Estimates, from a fitted model

Table. ML-estimated bulk modulus [GPa].
MgH4SeO6: 35
NaN: 32
CsYF4: 42
SmSeI: 25
Cd3HgSb2S7: 38
Mo3Sb6.46Te0.54: 110
CsTbF4: 46
Sr2Sm2CuN2O11: 90
AgMn (#221): 80
CsEuCo4P4: 59
As0.4Ta0.6Se2 (#194): 40
Gd2CaAl2O7 (#139): 180
CrGaTe3: 32
Co0.4Te0.6Se0.963: 59
CeP2Rh2: 150
Be3Ga2Si6O18: 170
Ce2Pd2.27Mg0.73: 70
Sr2InS3Cl: 47
AlZn: 78
La1.84Gd0.16C2.946: 90
Bi5Br8 (C2/m): 18
Na3Ta0.05Nb0.95O4: 73
SbHTe2: 22
Na2Te2H27C2N13: 15
KGa3H2O5F2: 62
CaZr6As2: 100
Au2Se: 51
SiSbIr (#129): 160
Mg0.99Sr0.01CO3: 110
KGaNiF6: 59
KGaTe2: 20
Ca6Mg7H26 (#71): 48